Surrogate-model predictions

ML-estimated HSE06 gives substitutional Mg on the Ga sublattice next to interstitial H in wurtzite GaN a neutral-state association energy of 4.18 eV.
ML-estimated HSE06 predicts that a nearest-neighbor pair of a Li interstitial and Te on the O site in monoclinic HfO2 (P21/c) (remark: shallow levels aren't counted) has a transition level above valence band (+5/+3) of 1.12 eV.
ML-predicted HSE06 hybrid DFT predicts that a defect pair of vanadium in an interstitial position and a Ti-on-Mo substitution in molybdenite (molybdenum(IV) sulfide) (P63/mmc) (remark: shallow levels aren't counted) has a donor level (0/+1) above E_v of 0.07 eV.
surrogate r2SCAN gives migration of interstitial P in HfSiO4 (I41/amd) (zircon-type, charge +3) a migration barrier of 1.74 eV.
ML-estimated HSE06 predicts that Mg on Si's site next to Te on C's site in 4H-SiC (remark: shallow levels aren't counted) has a +1/0 level relative to the VBM of 0.52 eV.
estimated r2SCAN predicts that interstitial Hf atoms [+2] in Si (diamond-cubic) has a migration energy of 1.92 eV.
ML-predicted HSE06 predicts that interstitially diffusing Ni, q = +3 in tetragonal SrTiO3 has a migration energy of 2.02 eV.
surrogate HSE06 gives Nb at a B site beside Br substituting for N in bulk hexagonal BN (remark: shallow levels aren't counted) a -1/-2 level, VBM-referenced of 5.47 eV.
ML-estimated HSE06 predicts that the Ti-on-Zn substitution and one Sn atom in place of a host Zn atom side by side in wurtzite ZnO (remark: shallow levels aren't counted) has a transition level above valence band (+2/+1) of 2.42 eV.
estimated r2SCAN gives the interstitial Ni atom in charge state +2 in zinc-blende ZnS an activation energy for migration of 0.74 eV.
ML-estimated HSE06 gives Hf on Ce's site next to Sn on Ce's site in fluorite CeO2 a fixed-charge binding energy (q = 0) of 0.21 eV.
ML-predicted r2SCAN predicts that Mo_i in charge state +3 in Si2N2O (Cmc21) (orthorhombic) has a long-range migration barrier of 0.95 eV.
ML-estimated HSE06 predicts that Zr at a Ga site paired with a Na interstitial in β-Ga2O3 has a defect-pair binding energy for Zr_Ga(+1) + Na_i(+1) → Zr_Ga–Na_i(+2) of -0.34 eV.
surrogate HSE06 predicts that a nearest-neighbor pair of an O vacancy and an As_O substitution in Cu2O (Pn-3m) has a pair binding energy (As_O(0) + v_O(0) → As_O–v_O(0)) of 0.42 eV.
ML-estimated HSE06 gives a single Na interstitial immediately neighbouring Cl occupying one Se site in 2H-WSe2 (P63/mmc) (remark: shallow levels aren't counted) a +1/0 level, VBM-referenced of 1.32 eV.
ML-HSE06 gives substitutional Se on the O site adjacent to an interstitial Co atom in zircon, ZrSiO4 (remark: shallow levels aren't counted) a +1/0 level, VBM-referenced of 5.23 eV.
estimated HSE06 predicts that substitutional F on the O sublattice paired with S replacing an O atom in low quartz (SiO2) has a binding energy with the Fermi level at the conduction band's bottom of 0.72 eV.
surrogate HSE06 predicts that the first-neighbour pair formed by Sn occupying one Al site and Ti at a site normally held by Al in alpha-Al2O3 (R-3c) has a reaction energy gain for Sn_Al(+1) + Ti_Al(0) → Sn_Al–Ti_Al(+1) of 0.09 eV.
ML-HSE06 gives Be at a Mg site paired with interstitial H in MgO (Fm-3m) a charge-conserving binding energy for Be_Mg(0) + H_i(-1) → Be_Mg–H_i(-1) of 1.57 eV.
ML-predicted HSE06 predicts that mobile interstitial Ta carrying total charge 0 in β-Si3N4 has a long-range migration barrier of 1.14 eV.
ML-estimated r2SCAN gives Sn on interstitial sites [+2] in TiO2 (P42/mnm) (rutile) a migration barrier of 1.43 eV.
ML-r2SCAN predicts that interstitial W diffusion in Sc2O3 (Ia-3) (bixbyite, charge +2) has a hopping barrier for long-range diffusion of 2.31 eV.
ML-predicted r2SCAN gives Te in interstitial configuration carrying total charge +6 in SnO2 (rutile) a rate-limiting migration barrier of 2.08 eV.
surrogate HSE06 predicts that Sr substituting for In and an extra In atom between lattice sites side by side in zinc-blende InP has a binding energy with the Fermi level at the conduction band's bottom of 0.62 eV.